Si0.49La0.25Y0.2Al0.06O1.205N0.36 glass
functional: ML-hybrid DFT (HSE06)
remark: a learned potential made the glass
predicted gap with tail states: 4.46 eV

Ag2Mo2O7 (C2/c), (001) surface
functional: ML-r2SCAN+rVV10
surface formation energy: 0.48 J/m2

(011)-oriented orthorhombic Ba2P2O7 surface, from the bulk band edges
functional: ML-hybrid DFT (HSE06)
ionization potential (IP): 5.85 eV

K3In(IO3)6 (P-1)
functional: ML-hybrid DFT (HSE06)
predicted E_gap: 4.57 eV